Surrogate-model predictions

According to ML-r2SCAN+rVV10, a zirconium dodecaboride (111)/silver iodide (111)A junction (remark: this method failed a lab check: work of separation) has a W_sep of 0.9 J/m^2.

At the ML-r2SCAN+rVV10 level, Ibam SiSe2(110) on P4mm BaTiO3(100) shows a W_sep of 0.3 J/m^2.

At the ML-r2SCAN+rVV10 level, a platinum digermanide (010)/indium arsenide (100) junction (remark: this method failed a lab check: work of separation) shows a W_sep of 1 J/m^2.

According to ML-r2SCAN+rVV10, a barium stannate (100)/LaOS(111) junction has a W_sep of 1.7 J/m^2.

At the ML-r2SCAN+rVV10 level, Pnma PdSi(111) on Pbam Y4C5(010) shows a W_sep of 3.2 J/m^2.

At the ML-r2SCAN+rVV10 level, the calcium(111)/niobium nitride (001) interface (remark: this method has passed no lab check, and failed one on pairs that react) shows a W_sep of 1.4 J/m^2.

According to ML-r2SCAN+rVV10, a Pm(0001)/zirconium tritelluride (001) junction has a W_sep of 2.1 J/m^2.

According to ML-r2SCAN+rVV10, an aluminum diboride (0001)/titanium diboride (10-11) junction has a W_sep of 3.4 J/m^2.

According to ML-r2SCAN+rVV10, a hexagonal cobalt(10-10)/CaZn2As2(0001) junction (remark: this method failed a lab check: work of separation) has a W_sep of 2 J/m^2.

At the ML-r2SCAN+rVV10 level, an aluminum diboride (10-11)/LaZn(110) junction shows a W_sep of 2.3 J/m^2.

According to ML-r2SCAN+rVV10, a silver gallium selenide (101)/hexagonal cadmium sulfide (10-10) junction has a W_sep of 0.4 J/m^2.

At the ML-r2SCAN+rVV10 level, a hexagonal cobalt(10-10)/TaNi3(100) junction shows a W_sep of 4.3 J/m^2.

At the ML-r2SCAN+rVV10 level, a zinc metastannate (11-20)/Na2PtO2(001) junction shows a W_sep of 1.5 J/m^2.

At the ML-r2SCAN+rVV10 level, a Ti2InN(0001)/Mn2Au(110) junction shows a W_sep of 3.7 J/m^2.

At the ML-r2SCAN+rVV10 level, a dimolybdenum nitride (100)/ZrW2(110) junction shows a W_sep of 4.3 J/m^2.

At the ML-r2SCAN+rVV10 level, P-62m TaN(10-10) on Pnma Nb2C(100) shows a W_sep of 4.3 J/m^2.

At the ML-r2SCAN+rVV10 level, I4/m Nb21S8(100) on R-3m CaGa2As2(11-20) (remark: this method failed a lab check: work of separation) shows a W_sep of 2.1 J/m^2.

According to ML-r2SCAN+rVV10, the rhenium(0001)/Nb-ended niobium diboride (0001) interface (remark: this method has passed no lab check, and failed one on pairs that react) has a W_sep of 5.6 J/m^2.

At the ML-r2SCAN+rVV10 level, a Na3OCl(100)/manganese dioxide (100) junction shows a W_sep of 1.4 J/m^2.

According to ML-r2SCAN+rVV10, the titanium nitride (001)/Mo-ended trimolybdenum silicide (001) interface (remark: this method has passed no lab check, and failed one on pairs that react) has a W_sep of 2.4 J/m^2.

According to ML-r2SCAN+rVV10, a tungsten disilicide (101)/gold(100) junction has a W_sep of 2.8 J/m^2.

According to ML-r2SCAN+rVV10, a Zr5Te4(110)/molybdenum trioxide (100) junction (remark: this method failed a lab check: work of separation) has a W_sep of 1.2 J/m^2.

At the ML-r2SCAN+rVV10 level, a ScPt3(100)/molybdenum monocarbide (10-11) junction shows a W_sep of 4.1 J/m^2.

According to ML-r2SCAN+rVV10, a molybdenum phosphide (10-10)/copper gallium sulfide (101) junction (remark: this method failed a lab check: work of separation) has a W_sep of 1 J/m^2.